Machine-learning estimates, not calculations

Fm-3m LaMg3(100) on Fd-3m YPt2(110) by ML-r2SCAN+rVV10 → work of separation 3 J m⁻²
cubic ZrN(100) grown on cubic PdCu₃(100) by ML-r2SCAN+rVV10 → work of separation 2.54 J m⁻²
Fm-3m Pt(110) on Fm-3m Pd(110) by ML-r2SCAN+rVV10 → work of separation 4.77 J m⁻²
Pnma ZrPtGe(100) on Pmmn Ag3Sn(001) by ML-r2SCAN+rVV10 → work of separation 2.71 J m⁻²